Bear in mind that H10Co4O9 has an ML-estimated volume per atom V₀ of 8.0 Å³.
The standard ML-estimated volume per atom of TlCrAsO4F is 14.6 Å³.